Output of a DFT surrogate for possibly hypothetical materials:

monoclinic TbCu5BiSbS7 (P21) by ML-r2SCAN → K_0 66 GPa
monolayer PdSe2 on Sc(10-10) by ML-r2SCAN+rVV10 → unrelaxed separation energy per unit area 6.50 J m⁻²